# Machine-learning estimates for real and hypothetical materials (not first-principles results)

| Formula | Space group | System | Theory | γ_surf [J/m²] |
|---|---|---|---|---|
| Nb3SiTe6 | Pnma | (114) surface | ML-r2SCAN meta-GGA | 0.16 |
| cubic Sr12Mg3PtO9 | Pm-3m | (110) slab | ML-r²SCAN+rVV10 | 0.70 |